Sr2GaO2N in Cmc21 | ML-r2SCAN meta-GGA | hole mass: 2.92 m_e
NiCu2Ag in P4/mmm, (111) surface | an ML model of the study of adsorption in HSE06 (starting from r2SCAN's structures) | adsorption energy of OH by HSE06: 0.16 eV
PtO in P42/mmc, (112) surface, from the bulk band edges | ML-HSE06 hybrid DFT | ionization potential: 6.25 eV
HfSn3O8 in P2 | ML-DD-r2SCANH with spin-orbit coupling | estimated band gap: 5.03 eV
YInS2 in R-3m | ML-r2SCAN meta-GGA | shear modulus: 25.5 GPa
NdVO4 in I41/a | ML-r2SCAN meta-GGA | mean electron mass: 3.1 electron masses
HgCdTe2(100) [P-4m2] [zincblende (110)] with a RbSmO2(0001) [R-3m] overlayer | ML-r2SCAN+rVV10 with HSE06 band edges (remark: 4f levels left out) | valence offset (film less substrate): 0.29 eV
MoCrB in Pnma | ML-r2SCAN meta-GGA | shear modulus: 182 GPa
Mo3Zr on amorphous ZrO2 with 4.5 O/nm² between them | ML-r2SCAN meta-GGA (remark: a learned potential made the glass; this method failed a lab check) | effective work function: 3.93 eV
CdGa2O4 in Imma | ML-r2SCANh (remark: without LO-TO splitting) | top optical phonon: 717 cm⁻¹
amorphous In85Mg15 oxide | ML-r2SCAN+rVV10 (remark: a learned potential made the glass) | density: 6.49 g/cm³
Mg3Au2Zn in P-3m1 | ML-r2SCAN meta-GGA | estimated band gap: 0.00 eV
Li3Cu3MgNiO8 in R-3m | ML-HSE06 hybrid DFT | estimated band gap: 1.83 eV
Co4S5 in C2/m | ML-r2SCAN meta-GGA | energy of formation: -0.44 eV per atom
In2GaN3 in P61 | ML-HSE06 hybrid DFT | estimated band gap: 1.36 eV
interface between Gd and In2AsP(001) | ML-r2SCAN meta-GGA | interface energy: -3.58 J/m²
(001) CaSnO3 surface in P-1, from the bulk band edges | ML-r2SCAN meta-GGA | ionization potential: 6.11 eV
Y3Ni8Ag in R3m | ML-r2SCAN meta-GGA | estimated band gap: 0.00 eV
(10-2) YP3O9 surface in P21/m | ML-r2SCAN meta-GGA | ionization potential: 7.50 eV
crystalline HfWN2 on a-ZrO2 | ML-r2SCAN meta-GGA (remark: a learned potential made the glass) | unrelaxed work of separation: 1.49 J/m²
LaAg2 in P4/nmm, (Ag_La + La_Ag) defect complex, charge: 0 | ML-r2SCAN meta-GGA | energy to exchange two nearby atoms: 2.11 eV
Sr8YFe3Ni7Sn21 in C2/m | ML-PBEsol + SOC | resistivity at 300 K: 94 μΩ cm
V5Si2P2 in Cmce | ML-r2SCAN meta-GGA | shear modulus: 98 GPa
(20-23) MgNi4B surface in P6/mmm | an ML model of the study of adsorption in HSE06+D4 (starting from r2SCAN's structures) | adsorption energy of CO by HSE06+D4: -2.45 eV